Calculated results with some random noise added

Q: What does approximate hybrid DFT (HSE06) give for Al$_{\mathrm{Sn}}$-Ta$_{\mathrm{Sn}}$ in rutile SnO$_2$?
A: The (+/0) charge transition level above the VBM is 0.65 eV.

Task: estimate the approximate hybrid DFT (HSE06) result for In$_{\mathrm{Ga}}$-N$_{\mathrm{O}}$ in monoclinic Ga$_2$O$_3$.
Answer: (+/0) charge transition level above the VBM 1.68 eV

Task: estimate the approximate hybrid DFT (HSE06) result for Y$_{\mathrm{Sn}}$-V$_{\mathrm{O}}$ in romarchite (SnO) (remark: Y_Sn–v_O(+3) has rearranged away from the named sites; Y_Sn–v_O(+1) has rearranged away from the named sites).
Answer: (3+/+) charge transition level above the VBM 0.13 eV

Q: What does approximate hybrid DFT (HSE06) give for the point defect V$_{\mathrm{N}}$ in w-AlN?
A: The (2+/+) charge transition level above the VBM is 0.89 eV.

Q: What does approximate hybrid DFT (HSE06) give for C$_{\mathrm{Ge}}$-N$_{\mathrm{Ge}}$ in diamond-cubic Ge?
A: The (0/−) charge transition level above the VBM is 0.61 eV.

Task: estimate the approximate hybrid DFT (HSE06) result for Al$_{\mathrm{Zn}}$-H$_{\mathrm{i}}$ in sphalerite ZnSe.
Answer: (2+/0) charge transition level above the VBM 0.42 eV

Q: What does approximate hybrid DFT (HSE06) give for Si on Hf's site next to interstitial H in HfSiO4 [I41/amd] (remark: some electrons of Si_Hf–H_i(-3) may be the host's own)?
A: The (−/3−) charge transition level above the VBM is 6.52 eV.

Task: estimate the approximate hybrid DFT (HSE06) result for Ca$_{\mathrm{Hf}}$-W$_{\mathrm{Hf}}$ in monoclinic HfO$_2$ (remark: the host may rearrange around Ca_Hf–W_Hf(+2)).
Answer: (2+/0) charge transition level above the VBM 0.62 eV

Task: estimate the approximate hybrid DFT (HSE06) result for Al$_{\mathrm{Y}}$-Si$_{\mathrm{Y}}$ in cubic Y$_2$O$_3$ (remark: the host may rearrange around Al_Y–Si_Y(+3)).
Answer: (3+/2+) charge transition level above the VBM 0.19 eV

Q: What does approximate hybrid DFT (HSE06) give for Si$_{\mathrm{Zr}}$-F$_{\mathrm{i}}$ in baddeleyite (ZrO$_2$) (remark: Si_Zr–F_i(+1) can rearrange into a lower defect; the host may rearrange around Si_Zr–F_i(0); Si_Zr–F_i can rearrange into a lower defect; the host may rearrange around Si_Zr–F_i(+1))?
A: The (+/0) charge transition level above the VBM is 0.34 eV.

Task: estimate the approximate hybrid DFT (HSE06) result for O$_{\mathrm{N}}$-O$_{\mathrm{N}}$ in h-BN.
Answer: (+/0) charge transition level above the VBM 3.02 eV

Task: estimate the approximate hybrid DFT (HSE06) result for C$_{\mathrm{O}}$-Hf$_{\mathrm{Si}}$ in alpha-quartz SiO$_2$ (remark: C_O–Hf_Si(-1) has rearranged away from the named sites).
Answer: (0/−) charge transition level above the VBM 4.03 eV

Task: estimate the approximate hybrid DFT (HSE06) result for F$_{\mathrm{O}}$-La$_{\mathrm{Hf}}$ in ordered Hf$_{0.5}$Zr$_{0.5}$O$_2$ [Pc] (modeled as an ordered alloy).
Answer: (+/0) charge transition level above the VBM 0.19 eV

Q: What does approximate hybrid DFT (HSE06) give for C on N's site next to Si on N's site in beta-Si3N4 [P63/m] (remark: the host may rearrange around C_N–Si_N(+2))?
A: The (2+/0) charge transition level above the VBM is 0.72 eV.

Task: estimate the approximate hybrid DFT (HSE06) result for V$_{\mathrm{Ga}}$-V$_{\mathrm{O}}$ in InGaZnO$_4$ [P2/m] (modeled as an ordered alloy) (remark: the host may rearrange around v_Ga–v_O(+2); a lower state of v_Ga–v_O(+2) may be missing).
Answer: (2+/0) charge transition level above the VBM 0.82 eV

Task: estimate the approximate hybrid DFT (HSE06) result for Hf$_{\mathrm{In}}$-Mo$_{\mathrm{In}}$ in bixbyite In$_2$O$_3$ (remark: Hf_In–Mo_In(+4) may not be converged).
Answer: (4+/3+) charge transition level above the VBM 1.1 eV